crystal	functional	remark	result
GaN–a-Be0.9Ge0.1O1.1 interface	ML-r2SCAN with hybrid band edges	a learned potential made the glass; this method failed a lab check	CBM of Be0.9Ge0.1O1.1 relative to GaN 2.59 eV
monolayer MoTe2–a-Mg0.8Ba0.2O interface	ML-r2SCAN with hybrid band edges	a learned potential made the glass; this method failed a lab check	CBM of Mg0.8Ba0.2O1 relative to MoTe2 2.82 eV